Machine-learning estimates, not calculations

## β-Si3N4 [P63/m], Al on Si's site next to As on Si's site
ML-estimated HSE06 hybrid DFT results
binding energy for (Al_{Si}–As_{Si}) (q = -4) formed from Al_{Si} (q = -1) + As_{Si} (q = -3) (positive = bound): -1.4 eV

## h-boron nitride, defect pair of nitrogen on the boron site and a vacancy on the boron sublattice (NB–VB)
ML-HSE06 hybrid DFT results
binding energy for (N_{B}–V_{B}) (q = +1) formed from N_{B} (q = +1) + V_{B} (q = 0) (positive = bound): 2.27 eV

## α-quartz GeO2 [P3121], Ta on Ge's site next to interstitial C
ML-estimated HSE06 hybrid DFT results
binding energy for (Ta_{Ge}–C_{i}) (q = -1) formed from Ta_{Ge} (q = +1) + C_{i} (q = -2) (positive = bound): 3.04 eV

## C [Fd-3m], Ag on C's site next to As on C's site
ML-HSE06 hybrid DFT results
binding energy for p-type limit, E_F = E_v (positive = bound): 0.47 eV

## IGZO [P2/m], defect pair of a fluorine-on-oxygen substitution and an iron-on-zinc substitution (FO–FeZn), an ordered alloy
estimated HSE06 hybrid DFT results
binding energy for (F_{O}–Fe_{Zn}) (q = +1) formed from F_{O} (q = +1) + Fe_{Zn} (q = 0) (positive = bound): 0.12 eV

## wurtzite gallium nitride, interstitial cobalt (Co_{i}) diffusion, charge state 0
ML-predicted r2SCAN meta-GGA results
migration barrier: 0.7 eV

## 4H-silicon carbide, silicon-vacancy-assisted migration of silicon-site niobium, charge state -1
ML-predicted HSE06 hybrid DFT results
migration barrier: 4.77 eV

## ordered zinc blende Si0.5Ge0.5, interstitial chromium (Cr_{i}) diffusion, charge state -1
ML-predicted HSE06 hybrid DFT results
migration barrier: 0.76 eV

## rhombohedral lithium tantalate, interstitial sulfur (S_{i}) diffusion, charge state -2
ML-estimated r2SCAN meta-GGA results
migration barrier: 1.2 eV

## bulk 2H-tungsten diselenide, interstitial ruthenium (Ru_{i}) diffusion, charge state +1
surrogate r2SCAN meta-GGA results
migration barrier: 1.23 eV

## wurtzite aluminum nitride [P63mc], defect pair of a germanium-on-aluminum substitution and a tin-on-aluminum substitution (GeAl–SnAl)
ML-predicted HSE06 hybrid DFT results
remark: shallow levels aren't counted
(0/2+) defect level below the bottom of the conduction band: 1.69 eV

## hexagonal La2O3 [P-3m1], C on O's site next to a vacancy of O
ML-HSE06 hybrid DFT results
remark: shallow levels aren't counted
(2+/4+) defect level above the top of the valence band: 2.74 eV

## HfZrO4 [Pc], Fe on Hf's site next to Zn on Zr's site, an ordered alloy
ML-estimated HSE06 hybrid DFT results
binding energy for neutral defects (positive = bound): 0.64 eV

## zinc-blende ZnSe [F-43m], Zr on Zn's site next to interstitial O
ML-predicted HSE06 hybrid DFT results
remark: shallow levels aren't counted
(+/2+) defect level above the top of the valence band: 1.86 eV

## monoclinic hafnium oxide, defect pair of a manganese-on-hafnium substitution and a niobium-on-hafnium substitution (MnHf–NbHf)
ML-predicted HSE06 hybrid DFT results
binding energy for (Mn_{Hf}–Nb_{Hf}) (q = -3) formed from Mn_{Hf} (q = -2) + Nb_{Hf} (q = -1) (positive = bound): -0.23 eV

## diamond cubic Si [Fd-3m], P on Si's site next to interstitial Cr
estimated HSE06 hybrid DFT results
remark: shallow levels aren't counted
(+/2+) defect level above the top of the valence band: 0.57 eV

## cubic calcium fluoride, defect pair of interstitial chromium and interstitial fluorine (Cr_{i}–F_{i})
estimated HSE06 hybrid DFT results
remark: shallow levels aren't counted
(-/0) defect level above the top of the valence band: 6.9 eV

## monoclinic ZrO2 [P21/c], Hf on Zr's site next to interstitial Li
ML-HSE06 hybrid DFT results
binding energy for (Hf_{Zr}–Li_{i}) (q = -1) formed from Hf_{Zr} (q = 0) + Li_{i} (q = -1) (positive = bound): 0.07 eV

## zinc-blende GaAs [F-43m], Ga on As's site next to Li on Ga's site
ML-predicted HSE06 hybrid DFT results
binding energy for neutral defects (positive = bound): 1.54 eV

## α-quartz silica, interstitial iron (Fe_{i}) diffusion, charge state 0
estimated HSE06 hybrid DFT results
migration barrier: 0.25 eV

## sphalerite-type cadmium telluride, defect pair of a carbon-on-cadmium substitution and a chlorine-on-tellurium substitution (CCd–ClTe)
ML-HSE06 hybrid DFT results
remark: shallow levels aren't counted
(-/0) defect level above the top of the valence band: 1.48 eV

## wurtzite beryllium oxide, defect pair of a strontium-on-beryllium substitution and interstitial lithium (Sr_{Be}–Li_{i})
surrogate HSE06 hybrid DFT results
binding energy for (Sr_{Be}–Li_{i}) (q = +1) formed from Sr_{Be} (q = 0) + Li_{i} (q = +1) (positive = bound): 0.33 eV

## β-Ga2O3 [C2/m], In on Ga's site next to Mo on Ga's site
ML-HSE06 hybrid DFT results
remark: shallow levels aren't counted
(0/+) defect level below the bottom of the conduction band: 1.04 eV

## alpha-alumina, defect pair of a nitrogen-on-oxygen substitution and interstitial manganese (N_{O}–Mn_{i})
surrogate HSE06 hybrid DFT results
binding energy for (N_{O}–Mn_{i}) (q = +4) formed from N_{O} (q = +1) + Mn_{i} (q = +3) (positive = bound): 0.43 eV

## Si2N2O [Cmc21], F on O's site next to Ti on Si's site
ML-predicted HSE06 hybrid DFT results
binding energy for (F_{O}–Ti_{Si}) (q = +1) formed from F_{O} (q = +1) + Ti_{Si} (q = 0) (positive = bound): 0.6 eV

## bixbyite In2O3 [Ia-3], C on O's site next to interstitial O
estimated HSE06 hybrid DFT results
remark: shallow levels aren't counted
(4+/5+) defect level above the top of the valence band: 0.57 eV

## rhombohedral lanthanum aluminate, interstitial chromium (Cr_{i}) diffusion, charge state +2
ML-predicted r2SCAN meta-GGA results
migration barrier: 1.54 eV